{"compound": "amorphous 63.5SiO2-19.8La2O3-16.8TiO2 (mol%)", "method": "ML-r2SCAN with HSE06's shift", "remark": "a learned potential made the glass; this method failed a lab check", "estimated optical band gap (Tauc) [eV]": 4.63}
{"compound": "amorphous In54Sb21Te25", "method": "ML-r2SCAN with HSE06's shift", "remark": "a learned potential made the glass; this method failed a lab check", "estimated optical band gap (Tauc) [eV]": 0.27}
{"compound": "amorphous 46HfO2-36SiO2-18ZnO (mol%)", "method": "ML-r2SCAN with HSE06's shift", "remark": "a learned potential made the glass; this method failed a lab check", "estimated optical band gap (Tauc) [eV]": 5.60}
{"compound": "amorphous 70.5SiO2-25.9CaO-3.6B2O3 (mol%)", "method": "ML-r2SCAN with HSE06's shift", "remark": "a learned potential made the glass; this method failed a lab check", "estimated optical band gap (Tauc) [eV]": 6.77}
{"compound": "amorphous Ti0.84Zr0.16O1.217N0.522", "method": "ML-r2SCAN with HSE06's shift", "remark": "a learned potential made the glass; this method failed a lab check", "estimated optical band gap (Tauc) [eV]": 3.14}
{"compound": "amorphous Al0.62Si0.38O1.029N0.441", "method": "ML-r2SCAN with HSE06's shift", "remark": "a learned potential made the glass; this method failed a lab check", "estimated optical band gap (Tauc) [eV]": 5.21}
{"compound": "amorphous 79.8ZrO2-13.8TiO2-6.4La2O3 (mol%)", "method": "ML-r2SCAN with HSE06's shift", "remark": "a learned potential made the glass; this method failed a lab check", "estimated optical band gap (Tauc) [eV]": 4.58}
{"compound": "amorphous Mo35Zn36Ge29 oxide", "method": "ML-r2SCAN with HSE06's shift", "remark": "a learned potential made the glass; this method failed a lab check", "estimated optical band gap (Tauc) [eV]": 4.07}
{"compound": "amorphous Ge16P11Ag73", "method": "ML-r2SCAN with HSE06's shift", "remark": "a learned potential made the glass; this method failed a lab check", "estimated optical band gap (Tauc) [eV]": 1.60}
{"compound": "amorphous Al65B35 oxynitride with 50% N", "method": "ML-r2SCAN with HSE06's shift", "remark": "a learned potential made the glass; this method failed a lab check", "estimated optical band gap (Tauc) [eV]": 4.78}
{"compound": "amorphous As45Sb12Se43", "method": "ML-r2SCAN with HSE06's shift", "remark": "a learned potential made the glass; this method failed a lab check", "estimated optical band gap (Tauc) [eV]": 1.22}
{"compound": "amorphous Si74Sr17B9 oxynitride with 47% N", "method": "ML-r2SCAN with HSE06's shift", "remark": "a learned potential made the glass; this method failed a lab check", "estimated optical band gap (Tauc) [eV]": 5.03}